These calculated values have been blurred a little, so none is exact

approximate HSE06 run on wurtzite GaN, substitutional Al on the Ga site with one Ga atom in an interstitial position as its nearest neighbour (remark: the host may rearrange around Al_Ga–Ga_i(+1)) finished: binding energy (positive if they attract) (between neutral defects) = -0.09 eV
approximate HSE06 run on α-quartz GeO2, F_O-V_O pair (remark: F_O–v_O(+3) may not be converged) finished: binding energy of the pair in charge state +3 = -0.36 eV
approximate HSE06 run on bixbyite In2O3, 1NN complex of the Ti_In substitutional defect with the Sn-on-In substitution finished: charge-neutral pair binding energy = -0.05 eV
approximate HSE06 run on zinc-blende GaAs, silicon on the arsenic site beside magnesium on the gallium site finished: binding energy (positive if they attract) (between neutral defects) = -0.05 eV
approximate HSE06 run on zinc-blende InP, P at a site normally held by In adjacent to Sn substituting for In finished: binding energy at E_F = the valence band's top = -0.3 eV
approximate HSE06 run on 4H-SiC in P63mc, nearest-neighbour pair of one Ge atom in place of a host Si atom and the Si vacancy (remark: Ge_Si–v_Si(0) can rearrange into a lower defect; Ge_Si–v_Si can rearrange into a lower defect; v_Si can rearrange into a lower defect) finished: binding energy in the neutral charge state = -0.16 eV
approximate HSE06 run on CuAu-I ordered InGaAs2, tin on the indium site paired with substitutional zinc on the gallium sublattice, an ordered alloy finished: energy lowering upon pairing, Sn_In(+1) + Zn_Ga(-1) → Sn_In–Zn_Ga(0) = 0.2 eV
approximate HSE06 run on germanium, B-on-Ge substitution and B on the Ge sublattice on neighbouring sites finished: binding energy (positive if they attract) (between neutral defects) = -0.78 eV